# Estimates from a network trained on simulations (not simulated directly)

film of fcc cobalt(110) on silicon(110) | ML-r²SCAN+rVV10 (remark: this method failed a lab check) | W_sep 4.14 J m-2
film of calcium fluoride (110) on barium calcium tungstate (001) | ML-r²SCAN+rVV10 (remark: this method failed a lab check) | W_sep 1.14 J m-2
film of tungsten diselenide (0001) on Y₆WO₁₂(112̄0) | ML-r²SCAN+rVV10 (remark: this method failed a lab check) | W_sep 0.42 J m-2
film of Mn₂Au(001) on calcium molybdate (112) | ML-r²SCAN+rVV10 (remark: this method failed a lab check) | W_sep 1.24 J m-2
film of platinum digermanide (101) on Ca₂PI(101̄4) | ML-r²SCAN+rVV10 (remark: this method failed a lab check) | W_sep 1.04 J m-2
film of barium hydride bromide (001) on SrMg₂Bi₂(0001) | ML-r²SCAN+rVV10 (remark: this method failed a lab check) | W_sep 0.38 J m-2
Fm-3m AgBr(100) on Fd-3m Si(100), fit 4 | ML-r²SCAN+rVV10 (remark: this method failed a lab check) | W_sep 1.22 J m-2
film of Pd₄Se(110) on calcium titanate (001) | ML-r²SCAN+rVV10 (remark: this method failed a lab check) | W_sep 1.26 J m-2
film of aluminum(110) on tin telluride (111) | ML-r²SCAN+rVV10 (remark: this method failed a lab check) | W_sep 0.78 J m-2
film of cubic cesium lead bromide (110) on barium stannate (110), lattice match 4 | ML-r²SCAN+rVV10 (remark: this method failed a lab check) | W_sep 0.95 J m-2
Pm-3m TmMg(100) on F-43m ZnTe(110) | ML-r²SCAN+rVV10 (remark: this method failed a lab check) | W_sep 1.95 J m-2
film of lithium(111) on palladium silicide (112̄1) | ML-r²SCAN+rVV10 (remark: this method failed a lab check) | W_sep 2.25 J m-2
R-3m RbNdS2(10-14) on Ibam SiSe2(010) | ML-r²SCAN+rVV10 (remark: this method failed a lab check) | W_sep 0.25 J m-2
film of Bi₃Se₄(0001) on LaZn₅(112̄1) | ML-r²SCAN+rVV10 (remark: this method failed a lab check) | W_sep 1.46 J m-2
film of ZrNi₃(101̄1) on RbLuO₂(101̄4), lattice match 2 | ML-r²SCAN+rVV10 (remark: this method failed a lab check) | W_sep 1.50 J m-2
Pa-3 PtAs2(110) on I41/amd TiO2(101) | ML-r²SCAN+rVV10 (remark: this method failed a lab check) | W_sep 0.54 J m-2
film of calcium(111) on hafnium disulfide (0001) | ML-r²SCAN+rVV10 (remark: this method failed a lab check) | W_sep 1.74 J m-2
film of aluminum(110) on magnesium stannide (111) | ML-r²SCAN+rVV10 (remark: this method failed a lab check) | W_sep 0.97 J m-2
Pm-3m CoAl(110) on Pm-3m CsCl(110) | ML-r²SCAN+rVV10 (remark: this method failed a lab check) | W_sep 0.42 J m-2
Fm-3m KCl(110) on P-4m2 InGaSb2(100) [zincblende (110)] | ML-r²SCAN+rVV10 (remark: this method failed a lab check) | W_sep 0.35 J m-2
film of Nb₄O₅(101) on MgMoN₂(0001) | ML-r²SCAN+rVV10 (remark: this method failed a lab check) | W_sep 2.33 J m-2
film of cobalt(II) fluoride (100) on disilicon dinitride oxide (010) | ML-r²SCAN+rVV10 (remark: this method failed a lab check) | W_sep 1.99 J m-2
film of sodium(110) on CaCd₂As₂(0001) | ML-r²SCAN+rVV10 (remark: this method failed a lab check) | W_sep 0.81 J m-2
film of Bi₂Se₃O₁₀(100) on zirconium triselenide (001) | ML-r²SCAN+rVV10 (remark: this method failed a lab check) | W_sep 0.17 J m-2